Estimates for ideal, clean interfaces

{"formula": "Cmc21 MoP2(010) on P-6m2 NbN(10-11)", "xc": "ML-predicted r2SCAN+rVV10", "W_sep [J/m²]": 2.62}
{"formula": "Pm-3m ScPd3(110) on Pnma LaCrO3(001)", "xc": "ML-predicted r2SCAN+rVV10", "remark": "this method failed a lab check: work of separation", "W_sep [J/m²]": 2.25}
{"formula": "fcc Cu (110) on cubic ScNiBi (110)", "xc": "ML-predicted r2SCAN+rVV10", "remark": "this method failed a lab check: work of separation", "W_sep [J/m²]": 2.5}
{"formula": "face-centered cubic Pd (111) on monoclinic Nb2Se (100)", "xc": "ML-predicted r2SCAN+rVV10", "W_sep [J/m²]": 3.16}
{"formula": "anti-K2NiF4-type Ca4Bi2O (001) on trigonal GeO2 (10-11)", "xc": "ML-predicted r2SCAN+rVV10", "W_sep [J/m²]": 1.33}
{"formula": "cubic FeCo (110) on tetragonal Cr5B3 (001)", "xc": "ML-predicted r2SCAN+rVV10", "W_sep [J/m²]": 5.64}
{"formula": "orthorhombic FeAl3Si2 (001) on cubic Ir (100)", "xc": "ML-predicted r2SCAN+rVV10", "W_sep [J/m²]": 5.51}
{"formula": "Au (001)–BN (0001) (layered boron nitride type) interface", "xc": "ML-predicted r2SCAN+rVV10", "remark": "this method failed its lab check", "W_sep [J/m²]": 0.48}
{"formula": "hexagonal Ho (0001) on orthorhombic ScAlN2 (100) [wurtzite (11-20)]", "xc": "ML-predicted r2SCAN+rVV10", "remark": "this method failed a lab check: work of separation", "W_sep [J/m²]": 2.53}
{"formula": "full-Heusler Co2FeAl (110) on CsCl-type YAg (100)", "xc": "ML-predicted r2SCAN+rVV10", "W_sep [J/m²]": 3.33}
{"formula": "orthorhombic Sc2Te3 (001) on tetragonal InGaAs2 (112) [zincblende (110)]", "xc": "ML-predicted r2SCAN+rVV10", "W_sep [J/m²]": 0.95}
{"formula": "P42/mnm TiO2(110) on I4/mmm Ba2PbO4(110)", "xc": "ML-predicted r2SCAN+rVV10", "W_sep [J/m²]": 1.58}